A fitted model's guesses for possibly hypothetical materials

| compound | space group | case | theory | remark | result |
|---|---|---|---|---|---|
| AgLiCr4Se8 | F-43m, #216 | - | ML-r2SCAN meta-GGA | - | formation energy -0.78 eV per atom |
| cadmium metatitanate | R-3, #148 | N dopant on an O site | an ML model of the study of a defect (r²SCAN+rVV10, against HSE06's band edges) | further charges may be stable | defect formation energy at mid-gap under the most favorable growth conditions 2.59 eV |
| monolayer GaS on Y(0001) | - | - | ML-r²SCAN+rVV10 | - | ideal work of separation (unrelaxed) 5.50 J/m^2 |
| Zr solute in Rh at 450 K | - | - | ML-r2SCAN meta-GGA | - | GB segregation free energy -0.59 eV |
| Zr5ZnSn3 | P63/mcm, #193 | neutral vacant Sn site, tin-rich environment | ML-r2SCAN meta-GGA | - | defect formation energy 3.95 eV |
| glassy Si0.92H0.08 (density 2.516 g/cm³) | - | - | ML-r²SCAN+rVV10 | a learned potential made the glass | Young's modulus 124 GPa |
| Mn4TcNi3P8 | Pm-3m, #221 | - | ML-r2SCAN meta-GGA | - | predicted band gap 0.00 eV |
| Ge2AsS | Im-3m | (310) surface | ML-r²SCAN+rVV10 | - | γ_surf 0.41 J/m^2 |
| Na2Sn3ON2 | Cm, #8 | - | ML-HSE06 hybrid DFT | - | predicted band gap 1.80 eV |
| amorphous SiO2/HfO2 stack with an oxide layer whose cations are 50% calcium and 50% promethium | - | - | ML-r2SCAN meta-GGA | a learned potential made the glass; this method failed a lab check; the HfO2 is largely crystalline | gate threshold voltage shift -0.743 V |
| K6SrZrSi2Sn3O13 | Pc, #7 | - | ML-r2SCAN meta-GGA | - | low-frequency dielectric constant 11.1 |
| silicon diphosphate | P63/m, #176 | Al dopant on a Si site | ML-HSE06 hybrid DFT | further charges may be stable | (0/1-) defect level above the top of the valence band 0.87 eV |
| CdCoO3 | P63/mmc | - | ML-r²SCAN+U | - | hole eff. mass 2.59 m_e |
| CuAsTe | Pnma | (001) surface | ML-r²SCAN+rVV10 | - | work function φ 4.92 eV |
| SrRbIr2N2 | P-4m2, #115 | - | ML-r2SCAN meta-GGA | - | predicted band gap 0.00 eV |
| glassy Si0.7La0.23Sr0.07OxNy (N/(N+O) = 0.34) | - | - | ML-r2SCAN meta-GGA | a learned potential made the glass | predicted energy gap including band tails 3.33 eV |